Machine-learning estimates, not calculations

crystal, space group, case, theory, remark, location of ε(0/-1) above the valence band edge [eV]
rhombohedral LaAlO3, R-3c, manganese on the lanthanum site paired with a sodium interstitial, surrogate HSE06, shallow levels aren't counted, 4.56